# A fitted model's guesses (not first-principles results)

With ML-r2SCAN, we obtain for BaInCr₄Se₈ in P4mm (remark: without LO-TO splitting) a highest Γ-point phonon frequency of 283 cm^-1.